# A fitted model's guesses for possibly hypothetical materials

Within ML-r²SCAN+rVV10, La4Ge3 (space group I-43d) is found to have an E-modulus of 80 GPa.